| compound | space group | method | result |
|---|---|---|---|
| ZrCr3Ni2Ir12Rh14 | P1, #1 | ML-r²SCAN | bare plasma frequency ω_pl 3.64 eV |
| TaCo2Ni | P4/mmm, #123 | ML-r²SCAN | bare plasma frequency ω_pl 3.26 eV |
| Sr2Sc15Ti3Co18Sn10 | R-3m, #166 | ML-r²SCAN | bare plasma frequency ω_pl 1.63 eV |
| Ba2AsSe5 | Cm, #8 | ML-r²SCAN+rVV10 | bare plasma frequency ω_pl 2.50 eV |
| MgFe5 | Cmmm, #65 | ML-r²SCAN | bare plasma frequency ω_pl 5.46 eV |
| ZrFe2Pd4Pt3 | R3m | ML-r²SCAN | bare plasma frequency ω_pl 3.75 eV |
| La2Fe4NiGe3 | P-4m2, #115 | ML-r²SCAN | bare plasma frequency ω_pl 1.88 eV |
| CsHoAg6Pd9S3 | P-3 | ML-r²SCAN | bare plasma frequency ω_pl 2.73 eV |
| FeCuNiSe4 | P-42m, #111 | ML-r²SCAN | bare plasma frequency ω_pl 2.38 eV |
| Nb4Ga3Ni2Sn5Pt6 | R3m, #160 | ML-r²SCAN | bare plasma frequency ω_pl 1.83 eV |
| YZr3ON3 | Pm-3m, #221 | ML-r²SCAN | bare plasma frequency ω_pl 7.19 eV |
| Sc2AuN | Cmcm, #63 | ML-r²SCAN | bare plasma frequency ω_pl 3.20 eV |
| Au2W3 | I4/mmm, #139 | ML-r²SCAN | bare plasma frequency ω_pl 5.01 eV |
| Cu2ZnGeTe4 | I-42m | ML-r²SCAN+rVV10 | bare plasma frequency ω_pl 0.57 eV |
| Y9Zn9IrRh2 | P4, #75 | ML-r²SCAN | bare plasma frequency ω_pl 2.86 eV |
| Fe42Ir2Rh3W3 | F-43m, #216 | ML-r²SCAN | bare plasma frequency ω_pl 3.08 eV |
| TaNi5Bi2 | I4/mmm | ML-r²SCAN+rVV10 | bare plasma frequency ω_pl 3.53 eV |
| YNbCrGa3Au | P4mm | ML-r²SCAN | bare plasma frequency ω_pl 3.01 eV |
| Au8ZnAl2 | P-1 | ML-r²SCAN | bare plasma frequency ω_pl 6.17 eV |
| TaV2Pd8 | C2/m, #12 | ML-r²SCAN | bare plasma frequency ω_pl 2.14 eV |
| VCrB3 | Cmcm, #63 | ML-r²SCAN | bare plasma frequency ω_pl 2.78 eV |
| Y4AlPd | C2/c, #15 | ML-r²SCAN | bare plasma frequency ω_pl 2.00 eV |
| Ru2In3 | I4/mmm, #139 | ML-r²SCAN | bare plasma frequency ω_pl 3.96 eV |
| Dy6PtRh2 | Immm, #71 | ML-r²SCAN, from the Fermi surface | average plasma frequency ω_p 1.86 eV |
| MnAl12B4Ir15W7 | P4mm, #99 | ML-r²SCAN | bare plasma frequency ω_pl 3.05 eV |
| ZrIr2Au | P4/mmm | ML-r²SCAN | bare plasma frequency ω_pl 4.54 eV |
| NbAlSn2 | P4/mmm, #123 | ML-r²SCAN | bare plasma frequency ω_pl 5.27 eV |
| Sr3Ni2Ge3 | Cmcm, #63 | ML-r²SCAN | bare plasma frequency ω_pl 2.94 eV |
| Sc2ZrMo4Ge4 | C2/m, #12 | ML-r²SCAN | bare plasma frequency ω_pl 1.98 eV |
| Ba2InSn3 | Cm | ML-r²SCAN | bare plasma frequency ω_pl 2.72 eV |
| CoRh3Ir4 | C2/m, #12 | ML-r²SCAN | bare plasma frequency ω_pl 5.56 eV |
| YPtIn5 | P4/mmm, #123 | ML-r²SCAN | bare plasma frequency ω_pl 5.42 eV |